Estimated by a model fitted to DFT

We ran estimated r2SCAN+rVV10 on the YSi2 (11-20) (P6/mmm)/TaN (10-10) (P-6m2) interface and found that its work per unit area to separate the interface into two free surfaces is 1.5 J/m².
We ran estimated r2SCAN+rVV10 on R-3m B(01-12) on P212121 ZnO2H2(101) and found that its work per unit area to separate the interface into two free surfaces is 1.9 J/m².
When the VP (10-10) (P6_3/mmc)/Nb3Al2C (100) (P4_132) interface is calculated with estimated r2SCAN+rVV10, the work per unit area to separate the interface into two free surfaces is 3.2 J/m².
We ran estimated r2SCAN+rVV10 on R-3c Ni3C(10-14) on P4/mmm K2PdCl4(001) (remark: this method failed a lab check: work of separation) and found that its work per unit area to separate the interface into two free surfaces is 1.3 J/m².
We ran estimated r2SCAN+rVV10 on the TiGa3 (001) (I4/mmm)/Na (100) (Im-3m) interface and found that its work per unit area to separate the interface into two free surfaces is 1 J/m².
When the GeS (100) (Pnma)/Bi4Te3 (10-14) (R-3m) interface is calculated with estimated r2SCAN+rVV10, the work per unit area to separate the interface into two free surfaces is 0.3 J/m².
When the NiSi (111) (Pnma)/CaGa2As2 (10-14) (R-3m) interface is calculated with estimated r2SCAN+rVV10 (remark: this method failed a lab check: work of separation), the work per unit area to separate the interface into two free surfaces is 1.7 J/m².
We ran estimated r2SCAN+rVV10 on the Na (100) (Im-3m)/YCu5 (0001) (P6/mmm) interface and found that its work per unit area to separate the interface into two free surfaces is 1.4 J/m².
We ran estimated r2SCAN+rVV10 on the Zr (0001) (P6_3/mmc)/TiRu (111) (Pm-3m) interface and found that its work per unit area to separate the interface into two free surfaces is 4.7 J/m².
We ran estimated r2SCAN+rVV10 on the Bi2Ru2O7 (100) (Fd-3m)/CaO2 (001) (I4/mmm) interface (remark: this method failed a lab check: work of separation) and found that its work per unit area to separate the interface into two free surfaces is 1.4 J/m².
When Fd-3m LaMg2(100) on I-4 Ni3P(100) is calculated with estimated r2SCAN+rVV10, the work per unit area to separate the interface into two free surfaces is 3 J/m².
When the Ta2B (001) (I4/mcm)/MoO2 (100) (P4_2/mnm) interface is calculated with estimated r2SCAN+rVV10, the work per unit area to separate the interface into two free surfaces is 3.7 J/m².
When the CoGe2 (110) (Cmce)/Cu (110) (Fm-3m) interface is calculated with estimated r2SCAN+rVV10, the work per unit area to separate the interface into two free surfaces is 2.8 J/m².
We ran estimated r2SCAN+rVV10 on the Pb2ZrTiO6 (110) (I4mm) [perovskite (100)]/BeTe (110) (F-43m) interface and found that its work per unit area to separate the interface into two free surfaces is 0.6 J/m².
We ran estimated r2SCAN+rVV10 on the AlF3 (10-11) (R-3c)/Na3P (10-10) (P6_3/mmc) interface and found that its work per unit area to separate the interface into two free surfaces is 1.1 J/m².
When the TiIr3 (111) (Pm-3m)/LaCu2 (0001) (P6/mmm) interface is calculated with estimated r2SCAN+rVV10, the work per unit area to separate the interface into two free surfaces is 3.7 J/m².
We ran estimated r2SCAN+rVV10 on the PdGe (101) (Pnma)/BaAl2Te4 (100) (P4/nbm) interface (remark: this method failed a lab check: work of separation) and found that its work per unit area to separate the interface into two free surfaces is 0.7 J/m².
We ran estimated r2SCAN+rVV10 on the Y2BiO2 (103) (I4/mmm)/AlGaAs2 (100) (P-4m2) [zincblende (110)] interface (remark: this method failed a lab check: work of separation) and found that its work per unit area to separate the interface into two free surfaces is 0.9 J/m².
We ran estimated r2SCAN+rVV10 on the SrMg2N2 (0001) (P-3m1)/MgCl2 (0001) (P-3m1) interface and found that its work per unit area to separate the interface into two free surfaces is 0.4 J/m².
We ran estimated r2SCAN+rVV10 on the Au (111) (Fm-3m)/In2Ge2O7 (110) (C2/m) interface (remark: this method failed a lab check: work of separation) and found that its work per unit area to separate the interface into two free surfaces is 0.9 J/m².
When I4/mmm La2BiO2(101) on P4/mmm MnPd(110) is calculated with estimated r2SCAN+rVV10, the work per unit area to separate the interface into two free surfaces is 1.8 J/m².
When the Co (0001) (P6_3/mmc)/PrCd (100) (Pm-3m) interface is calculated with estimated r2SCAN+rVV10, the work per unit area to separate the interface into two free surfaces is 3.4 J/m².
We ran estimated r2SCAN+rVV10 on the Ag3Sn (100) (Pmmn)/LaZn (111) (Pm-3m) interface and found that its work per unit area to separate the interface into two free surfaces is 1.8 J/m².
When I4/mcm Cr5B3(101) on Fd-3m Si(100) is calculated with estimated r2SCAN+rVV10 (remark: this method failed a lab check: work of separation), the work per unit area to separate the interface into two free surfaces is 3.8 J/m².
We ran estimated r2SCAN+rVV10 on the NbPd3 (001) (I4/mmm)/TiC (100) (Fm-3m) interface and found that its work per unit area to separate the interface into two free surfaces is 3.3 J/m².
We ran estimated r2SCAN+rVV10 on the ZrO2 (100) (Pca2_1)/TcP3 (100) (Pnma) interface and found that its work per unit area to separate the interface into two free surfaces is 1.1 J/m².
We ran estimated r2SCAN+rVV10 on the CuAu (110) (P4/mmm)/SrSn (001) (Cmcm) interface and found that its work per unit area to separate the interface into two free surfaces is 1.8 J/m².
We ran estimated r2SCAN+rVV10 on P-6m2 WN(0001) on Cmcm Pd3Te2(010) and found that its work per unit area to separate the interface into two free surfaces is 3 J/m².
When the PdCoO2 (01-12) (R-3m)/Na3AgO2 (110) (Ibam) interface is calculated with estimated r2SCAN+rVV10 (remark: this method failed a lab check: work of separation), the work per unit area to separate the interface into two free surfaces is 1.1 J/m².
We ran estimated r2SCAN+rVV10 on the SrSn2As2 (0001) (R-3m)/TbTe (100) (Fm-3m) interface and found that its work per unit area to separate the interface into two free surfaces is 0.5 J/m².
We ran estimated r2SCAN+rVV10 on the PtSe2 (0001) (P-3m1)/Th (111) (Fm-3m) interface and found that its work per unit area to separate the interface into two free surfaces is 2.3 J/m².
We ran estimated r2SCAN+rVV10 on the Ag (100) (Fm-3m)/HfO2 (001) (P4_2/nmc) interface (remark: this method failed a lab check: work of separation) and found that its work per unit area to separate the interface into two free surfaces is 0.7 J/m².